Estimates, from a fitted model

Columns: ML-estimated electronic dielectric constant; ML-estimated melting point [K]; ML-estimated highest phonon frequency [meV]; ML-estimated Young's modulus [GPa]
aluminum scandium oxide (Al4Sc2O9): 3.40 2249 107 299
Ba3GeNiO6: 3.68 1791 95.6 100
manganese tetrafluoride: 2.79 527 85.8 42.2
manganese neodymium oxide (Mn2.96Nd0.04O4): 5.4 1733 81.4 140
TeCl2 [Pnma]: 5.0 482 38.7 21.1
ordered Cs0.5K0.5C2N2: 2.04 376 274 8.5
Ca2MgCdSiAs4: 9.6 1454 48.2 81
ScI3: 4.79 1009 30.7 23.5
Ba2Cu(ClO)2: 4.36 1334 60.0 76
PrSbP2O8: 3.34 1306 139 88
SrFeN2O5: 3.30 941 168 48.7
Bi7In8S27Sm3: 9.1 1176 40.5 62
Sc4As2S3: 8.8 1901 41.4 108
strontium praseodymium chromium oxide (SrPrCr2O7): 4.45 1573 108 106
Mn7SbS12: 8.5 1179 49.2 66
ytterbium holmium vanadium oxide (Yb0.3Ho0.7VO4): 3.86 2050 116 145